Q: What does ML-r2SCAN+rVV10 give for neutral v_Nb in NbCoTe3S (space group C2/m, #12) (Nb-rich chemical potentials)?
A: The defect formation enthalpy ΔHf is 4.32 eV.

Q: What does ML-DFT (r2SCAN) give for a V3W/a-ZrO2 stack (remark: a learned potential made the glass; this method failed a lab check)?
A: The eWF is 3.94 eV.

Q: What does ML-r2SCAN+rVV10 give for CuInP2Se6 (space group P-31c)?
A: The bulk modulus is 31.1 GPa.

Task: estimate the ML-hybrid DFT (HSE06) result for C15H17Br3OS (space group P-1, #2).
Answer: predicted Eg 4.07 eV